Machine-learning estimates, not calculations

At the estimated r²SCAN+rVV10 level, cubic LaN (100) with a hexagonal LaSeF (10-10) overlayer shows an ideal work of separation (W_sep) of 0.52 J/m². At the estimated r²SCAN+rVV10 level, Pnma SrCaSi(001) on R-3 ZnSnF6(01-12) shows an ideal work of separation (W_sep) of 2.1 J/m². According to estimated r²SCAN+rVV10, P4/nmm PaAs2(001) on Fm-3m Pt(100) has an ideal work of separation (W_sep) of 3.66 J/m². According to estimated r²SCAN+rVV10, Al3Sc (111) in contact with ZrC (110) (rock salt structure) (remark: this method has passed no lab check, and failed one on pairs that react) has a separation work of 3.76 J/m². According to estimated r²SCAN+rVV10, hexagonal SrAg5 (10-10) with an orthorhombic Cu2GeTe3 (121) overlayer has an ideal work of separation (W_sep) of 1.65 J/m². At the estimated r²SCAN+rVV10 level, Fd-3m C(110) on P-62m CaAgAs(0001) shows an ideal work of separation (W_sep) of 1.56 J/m². According to estimated r²SCAN+rVV10, cubic Ge (111) with a cubic Ir (111) overlayer (remark: this method failed a lab check: work of separation) has an ideal work of separation (W_sep) of 3.04 J/m². According to estimated r²SCAN+rVV10, fcc Ag (110) with a β-Mo2N (101) overlayer has an ideal work of separation (W_sep) of 2.8 J/m².